{"formula": "Mo(110) coating on LiYF₄(112)", "xc": "ML-r²SCAN+rVV10", "remark": "this method failed a lab check", "work of separation [J/m²]": 0.7}
{"formula": "Cu₂MgSiTe₃O", "sg": "Cm, #8", "case": "O vacancy defect (VO)", "xc": "ML-HSE06 hybrid DFT", "remark": "further charges may be stable", "transition level above valence band (0/-1) [eV]": 1.1}
{"formula": "SbB₃O₆", "sg": "Pa-3, #205", "xc": "ML-r2SCAN meta-GGA", "remark": "without LO-TO splitting", "highest zone-center phonon frequency [cm⁻¹]": 1551}
{"formula": "zinc sulphide", "sg": "Pa-3, #205", "case": "F atom occupying a S lattice site (FS)", "xc": "ML-r²SCAN+rVV10 with HSE06 band edges", "remark": "further charges may be stable", "transition level above valence band (+1/0) [eV]": 2.6}
{"formula": "GaZr₂TaO₈(010) slab", "sg": "P2/c, #13", "xc": "ML-r2SCAN meta-GGA", "surface energy [J/m²]": 1.1}
{"formula": "Li₆OsO₆", "sg": "R-3, #148", "xc": "ML-HSE06 hybrid DFT", "estimated band gap [eV]": 1.2}
{"formula": "a-Si–La–O–N (24.4 at.% Si, 13.2 at.% La, 49.9 at.% O and 12.5 at.% N)", "xc": "ML-r²SCAN+rVV10", "remark": "a learned potential made the glass", "density [g/cm³]": 4.2}
{"formula": "MgTa₂Ag₂", "sg": "P4/mbm, #127", "xc": "ML-r2SCAN meta-GGA", "plasma frequency [eV]": 3.6}
{"formula": "In4Ni15Pt", "sg": "Immm", "xc": "ML-r2SCAN meta-GGA", "formation energy [eV per atom]": 0.0}
{"formula": "a-Ca₂₅.₉Y₁₁.₄Si₆.₆O₅₆.₁", "xc": "ML-r²SCAN with HSE06's shift", "remark": "a learned potential made the glass; this method failed a lab check", "estimated Tauc gap [eV]": 5.1}
{"formula": "Y₃Ti on top of a-Al₂O₃", "xc": "ML-r2SCAN meta-GGA", "remark": "a learned potential made the glass", "unrelaxed work of separation [J/m²]": 4.1}
{"formula": "CaZn₂Ge₂(112) slab", "sg": "I4/mmm, #139", "xc": "ML-r2SCAN meta-GGA", "surface energy [J/m²]": 0.6}
{"formula": "Mg₁₅Tl₂SiSnTe₁₉", "sg": "P-1, #2", "case": "300 K", "xc": "ML-r2SCAN meta-GGA", "isotopically pure lattice thermal conductivity [W/(m K)]": 0.5}
{"formula": "CaYAlHfO₆", "sg": "P-1, #2", "xc": "ML-r²SCAN+U", "bulk modulus [GPa]": 186}
{"formula": "CsGaSe₂(100) slab", "sg": "C2/c, #15", "xc": "ML-RPBE", "adsorption energy of H by RPBE [eV]": 1.7}
{"formula": "Y₄Mo₂S₂N₃", "sg": "P-42m, #111", "xc": "ML-r2SCAN meta-GGA", "formation energy [eV per atom]": -1.6}